Surrogate-model predictions for materials that may not exist (not first-principles results):

- 1L-SnO contacted by tantalum carbide (100): ML-r2SCAN+rVV10 unrelaxed work of separation 0.7 J/m²
- N6Ti2Zr (P6/mmm, No. 191): ML-r2SCAN plasma energy in r2SCAN 3.6 eV
- Rb2Te3Tl (Pbam, No. 55): ML-HSE06 predicted band gap 0.7 eV
- lanthanum lutetium oxide/LaSc0.75Al0.25O3 heterostructure, coherently strained to (001)-oriented SrHfO3: an ML model of a dielectric-dependent hybrid + SOC (remark: this method failed a lab check) hole barrier from the first layer into the second 0.3 eV